Approximate values from a learned model for materials that may not exist (not first-principles results):

the PdTe2–1L HfS2 interface was studied in ML-r2SCAN+rVV10 with HSE06 band edges (remark: this method failed a lab check), where its electron barrier equals 0.3 eV.
tetragonal Nd8CuTe6Pb (space group P4/nmm) was studied in ML-rev-vdW-DF2, where its energy of formation equals -1.3 eV per atom.